Machine-learning estimates for materials that may not exist (not calculations).

NaPaP<sub>2</sub> in R-3m, No. 166; ML-HSEsol; volume 23 Å³ per atom
NaLaScPO<sub>6</sub> in C2/m, No. 12; ML-hybrid DFT (HSE06); volume 12 Å³ per atom
K<sub>3</sub>U(PO<sub>4</sub>)<sub>2</sub> in C2/m, No. 12; ML-r2SCAN+U; volume 15 Å³ per atom
K4Si9O20 in I41/a; ML-DFT (r2SCAN); volume 15 Å³ per atom